Estimated by a model fitted to DFT

crystal & method & remark & work of separation (WoS) [J/m2] \\
\hline
ZrTe$_{3}$(10-1) [P2$_{1}$/m] deposited on CuSbS$_{2}$(001) [Pnma] & ML-r²SCAN+rVV10 & this method failed a lab check: work of separation & 0.41 \\
TiGe$_{2}$(111) [Fddd] deposited on Ni$_{3}$Sn$_{4}$(100) [C2/m] & ML-r²SCAN+rVV10 & - & 2.45 \\
TmMg(100) [Pm-3m] deposited on SrWO$_{4}$(001) [I4$_{1}$/a] & ML-r²SCAN+rVV10 & this method failed a lab check: work of separation & 2.32 \\
Fm-3m Co(100) on P6/mmm YCo5(0001) & ML-r²SCAN+rVV10 & - & 4.21 \\